Predictions of a model fitted to DFT for real and hypothetical materials (not simulated directly).

I-42m Cu2HgGeS4(110) on P-3m1 Mg3Sb2(0001) was studied in ML-r²SCAN+rVV10 with HSE06 band edges, where its barrier height for holes going from Cu2HgGeS4 to Mg3Sb2 equals -0.90 eV.

Within ML-HSE06 hybrid DFT, Se on Be's site in CdBe3Se4 (Pmn21) (remark: further charges may be stable) is found to have an E(+1/0) - E_VBM of 0.73 eV.

the (100) Hf3Bi2Sb surface (Cmcm) was studied in ML-r2SCAN meta-GGA, where its adsorption energy of CO calculated with the r²SCAN functional equals -2.54 eV.

Within ML-r²SCAN+rVV10, amorphous Se61Ti39 oxide (remark: a learned potential made the glass) is found to have a ρ of 4.11 g/cm³.